This document contains no calculations or measurements, only machine-learned estimates of what each named method would give. Some random noise has been added.

For the relaxed work of adhesion of Al(111) on V-ended aluminium diboride-type VB2(0001) with 1.1e15 atoms/cm² of H between them (remark: not checked against measurements), ML-predicted r2SCAN yields 1.3 J/m2.
With ML-predicted r2SCAN, the relaxed interfacial work of separation for Sb(0001)/ZnO(10-10) (wurtzite structure) with 12.9 atoms of B per square nanometre between film and substrate (remark: not checked against measurements) is 1.2 J/m².
Turning to Cu(111) deposited over C at 4.0 atoms per nm² on Sr2TiO4(001) (K2NiF4 structure) (remark: this method failed a lab check: a work of adhesion's change between two substrates), the ML-predicted r2SCAN+rVV10 impurity-modified work of separation amounts to 1.4 J/m2.
Using ML-predicted r2SCAN, we find that the relaxed adhesion energy (work per area to split the interface, minimized over which surface keeps the impurity) for the RuAl(110)/orthorhombic perovskite-type LaScO3(001) interface after the addition of N impurities at 1.1e15 cm⁻² (remark: not checked against measurements) is 1.6 J/m2.
The work of adhesion (energy per area to part the interface into relaxed surfaces, leaving the impurity where the energy is lower) that ML-predicted r2SCAN+rVV10 assigns to the Ti(0001)-on-ScN(001) (rock salt structure) interface carrying H at an areal density of 6.9 nm^-2 (remark: this method failed its lab check) is 2.85 J/m².
Density functional theory with ML-predicted r2SCAN+rVV10 puts the interfacial work of separation (both surfaces relaxed, impurity retained by the one that binds it more strongly) for Al(001) on β-gallia-type Ga2O3(010) with 0.92 ML of O trapped beneath the film (remark: this method failed a lab check: a work of adhesion's change between two substrates) at about 2.3 J/m².
We report the ML-predicted r2SCAN relaxed adhesion energy (work per area to split the interface, minimized over which surface keeps the impurity) for a layer of Sb(0001) on a substrate of Sr-ended SrMoO3(001) (cubic perovskite structure) with 7.2e14 C atoms per square centimetre sandwiched between them (remark: not checked against measurements) as about 0.4 J/m².
We consider Cr(110)/orthorhombic perovskite-type YAlO3(001) with H at a dose of 9.0e14 cm^-2 between film and substrate (remark: this method failed a lab check: a work of adhesion's change between two substrates), for which the ML-predicted r2SCAN+rVV10 relaxed film-substrate work of separation is 1.6 J/m2.
In ML-predicted r2SCAN+rVV10, the relaxed separation work associated with a layer of Co(0001) on a substrate of AlN(10-10) (wurtzite structure) with 4.9 atoms of S per square nanometre sandwiched between them (remark: this method failed its lab check) is 1.0 J/m2.
ML-predicted r2SCAN predicts the relaxed work of separation (impurity left on the energetically preferred surface) for an overlayer of Ni(001) on delafossite-type PdCoO2(01-12) with Si at an areal density of 10.9 nm^-2 at the buried interface (remark: not checked against measurements) to be about 2.8 J/m2.
System: a film of Ni(001) on rock salt-type LiF(110) with 3.7e14 Cr atoms per square centimetre at the interface (remark: not checked against measurements); functional: ML-predicted r2SCAN; work of separation after relaxation: 1.1 J/m2.
We report the ML-predicted r2SCAN+rVV10 work of separation after relaxation for CuAu(101) on CrB-type TaB(111) with a sheet density of 5.5e14 Al atoms per cm² where the two meet (remark: this method has passed no lab check, and failed one on pairs that react) as 2.96 J/m2.
Checked the ML-predicted r2SCAN+rVV10 relaxed separation work (lower of the values for leaving the impurity on the film or on the substrate) for Cr(110)/rock salt-type NaCl(001) with F impurities at 9.7e14 cm⁻² between film and substrate (remark: this method failed a lab check: a work of adhesion's change between two substrates) and got 0.4 J/m².
This section concerns TiN(001) on TaN-ended ε-Fe2N-type Ta2N(11-21) with Cl at an areal density of 2.0 nm^-2 where the two meet (remark: this method has passed no lab check, and failed one on pairs that react), whose work of separation in ML-predicted r2SCAN+rVV10 is 1.1 J/m².
